Surrogate-model predictions

When antimony substituting for carbon next to a Ti_C substitution in 4H-SiC is calculated with estimated HSE06, the energy released by the reaction Sb_C(+1) + Ti_C(-1) → Sb_C–Ti_C(0) is 0.59 eV.
When the La_Si-Sn_Si complex in β-Si3N4 is calculated with surrogate HSE06, the complex binding energy, La_Si(+1) + Sn_Si(0) → La_Si–Sn_Si(+1) is 0.28 eV.